| formula | space group | functional | static dielectric constant |
|---|---|---|---|
| H4 Mg1 Ni1 Sr1 | P2$_1$3 | ML-DFT-r2SCAN | 17.5 |
| Ba3 Cd4 O8 Sr1 | P3$_1$21 | ML-HSEsol | 15.7 |
| pyrochlore FeF$_3$ | - | ML-DFT-r2SCAN | 7.0 |
| Ge1 O5 P1 V1 | P$\bar{1}$ | ML-r2SCAN+U | 12.5 |
| Ca1 O6 Ta2 | P3$_1$12 | ML-r2SCANh | 23.6 |
| O6 Sc1 Y3 | R$\bar{3}$ | ML-r2SCAN+U and HSE06 | 12.5 |
| Au2 Cr1 Fe1 S4 | P$\bar{3}$m1 | ML-r2SCAN and HSE06 | 11.6 |
| B2 Mo1 O6 | P1 | ML-DFT-HSE06 | 7.1 |
| HfZrO4 | P4/nbm | ML-DFT-r2SCAN | 57.5 |
| Ag1 Al1 Ba1 Se3 | P2$_1$/m | ML-r2SCAN and r2SCAN+rVV10 | 14.2 |
| KRb3Si3Te8 | P3 | ML-r2SCAN and r2SCAN+rVV10 | 7.9 |
| Cr1 O6 Sb1 Ti1 | P4$_2$nm | ML-r2SCAN+U and HSE06 | 18.2 |
| SrHfV2O8 | C2/m | ML-DFT-r2SCAN | 13.8 |
| La1 Pt1 Rb1 S4 | P2$_1$ | ML-r2SCAN and r2SCAN+rVV10 | 11.6 |
| Cs2 F7 Pa1 | C2/c | ML-DFT-r2SCAN | 9.5 |
| B1 Cs1 N2 Na2 | I4/mmm | ML-r2SCANh | 9.3 |
| Bi1 O3 P1 Ra3 | P2$_1$/m | ML-DFT-r2SCAN | 19.0 |
| Ca6 S2 Se3 Te1 | Pca2$_1$ | ML-r2SCAN and r2SCAN+rVV10 | 11.6 |
| Ga1 In1 Na2 O4 | P$\bar{3}$m1 | ML-DFT-r2SCAN | 10.8 |
| Br3 F13 In3 K1 Mo1 | Cmmm | ML-DFT-r2SCAN | 8.0 |
| B4 Na1 O12 Rb2 Tb3 | P$\bar{1}$ | ML-DFT-r2SCAN | 9.4 |
| Ag1 Cs3 Ge5 O3 Se1 | P$\bar{1}$ | ML-DFT-r2SCAN | 8.8 |
| RaTi8O16 | P-1 | ML-r2SCAN+U and HSE06 | 34.3 |
| O6 Pr1 Y3 | Cmc2$_1$ | ML-DFT-HSE06 | 16.2 |
| K1 Li6 O6 Ru1 | R$\bar{3}$m | ML-r2SCAN+U and HSE06 | 10.1 |
| Ca2 Hf1 S4 | Cmmm | ML-r2SCAN and r2SCAN+rVV10 | 14.9 |
| O10 S8 W3 | Cmcm | ML-DFT-r2SCAN | 6.36 |
| BaSeO$_4$·2H$_2$O | C2/c | ML-r2SCAN and r2SCAN+rVV10 | 7.2 |
| YAgSe2 | Cmce | ML-r2SCAN and r2SCAN+rVV10 | 17.8 |
| Be2 Ca1 Cu3 Na6 Sb5 | Cmcm | ML-r2SCAN and r2SCAN+rVV10 | 14.1 |
| Ca1 Mn1 Mo2 O8 | Pmm2 | ML-r2SCAN+U and HSE06 | 11.2 |
| O9 V2 Zn4 | P2$_1$ | ML-DFT-r2SCAN | 12.5 |